# Predictions of a model fitted to DFT for real and hypothetical materials (not simulated directly)

monolayer PdSe2 on Ti(10-10) / ML-r²SCAN+rVV10 / unrelaxed W_sep 6.58 J/m^2
LaPdF7 (space group No. 14) / ML-r²SCAN / conduction-band effective mass 12.0 m_0